Neural-network predictions for materials that may not exist.

ML-r2SCAN+rVV10 with HSE06 band edges run on orthorhombic GeAsSe(001) covered by tetragonal Sr3SiO5(101), coincidence cell 2 finished: valence-band edge of the film above that of the substrate = -0.60 eV
ML-r2SCAN+rVV10 run on Ta(111)/single-layer SnO junction finished: ideal work of separation (unrelaxed) = 2.27 J m⁻²
ML-HSE06 + SOC run on Cd0.1875Mg0.8125S/Si0.53125Ge0.46875 heterojunction on a (110) GaAs substrate (remark: this method failed a lab check) finished: conduction-band edge of the second layer above that of the first layer = -0.28 eV
ML-r2SCAN meta-GGA run on Sc2Zr2La15Se12N5 (No. 194) finished: predicted electronic band gap = 0.00 eV
ML-r2SCAN with HSE06 band edges run on interface between TiOs and O-terminated diamond(001) (remark: this method failed a lab check) finished: Schottky barrier Φn = 3.62 eV
ML-r2SCAN meta-GGA run on rubidium aluminum hydride RbAlH4 (No. 62) (remark: without LO-TO splitting) finished: maximum zone-center phonon frequency (no LO-TO splitting) = 1880 cm-1
ML-r2SCAN with HSE06 band edges run on lithium beryllium nitride LiBeN (No. 14), substitutional oxygen on the nitrogen site (ON), in the growth regime where the defect forms most readily (remark: further charges may be stable) finished: formation energy ΔEf with the Fermi level at the center of the bandgap = 0.12 eV
ML-r2SCAN+rVV10 with HSE06 band edges run on Pnma NiSi(001) on Pnma Zr3N4(101) (remark: this method failed a lab check) finished: Schottky barrier Φn = 0.19 eV
ML-HSEsol run on RhSbSe (No. 198) finished: clamped-ion dielectric permittivity ε(∞) = 17.9
ML-r2SCAN+rVV10 run on NdRb3I3Cl3 (No. 2) (remark: 4f levels left out) finished: predicted electronic band gap = 4.03 eV
ML-r2SCAN+rVV10 run on Sr2FeSe3I (2L) (remark: this method failed a lab check) finished: reversible work of separation per unit interface area = 0.271 J m⁻²
ML-optB86b-vdW run on beryllium platinum iodide Be2PtI6 (No. 12) finished: ΔHf = -0.36 eV per atom
ML-r2SCAN+rVV10 run on tetragonal WSi2(001) grown on tetragonal Ga2AsP(001) [zincblende (100)] (remark: this method failed a lab check) finished: work of separation (WoS) = 1.87 J m⁻²
ML-r2SCAN+rVV10 run on RbAtCl2 (No. 166) finished: effective mass of a hole (m*h) = 2.04 m_e
ML-r2SCAN with HSE06 band edges run on interface between ScP and α-Ga2O3(0001) (remark: this method failed a lab check) finished: Schottky barrier Φn = 0.36 eV
ML-r2SCAN+rVV10 with HSE06 band edges run on Ni(100)/single-layer MoSi2N4 junction (remark: this method failed a lab check) finished: Schottky barrier Φn = 0.01 eV
ML-HSE06 hybrid DFT run on Cs4Na2Y6Th3Se6S12 (C2/m) finished: predicted electronic band gap = 2.82 eV
ML-r2SCAN+rVV10 run on amorphous 78.3SiO2-15.9WO3-5.8Ga2O3 (mol%) (remark: a learned potential made the glass) finished: E = 54 GPa
ML-r2SCAN+rVV10 run on tantalum(V) fluoride (No. 194), (10-10) face finished: surface formation energy = 0.14 J m⁻²
ML-r2SCAN meta-GGA run on AgHf/a-Al2O3 interface (remark: a learned potential made the glass; this method failed a lab check) finished: effective work function (EWF) = 3.78 eV
ML-r2SCAN+rVV10 with HSE06 band edges run on hexagonal Hf3Al3C5(0001)/rhombohedral B6P(10-11) (remark: this method failed a lab check) finished: Schottky barrier Φn = 1.51 eV
ML-HSE06 hybrid DFT run on nickel palladium oxide NiPdO2 (No. 53), (301) face, from the bulk band edges finished: IP = 5.96 eV
ML-HSE06 + SOC run on MgS0.3125Se0.6875/In0.1875Al0.4375Ga0.375Sb on AlSb(001) (remark: this method failed a lab check) finished: valence-band edge of the first layer above that of the second layer = -2.17 eV
ML-r2SCAN with HSE06 band edges run on interface between Mo8P5 and Si(110) (remark: this method failed a lab check) finished: Schottky barrier Φn = 0.52 eV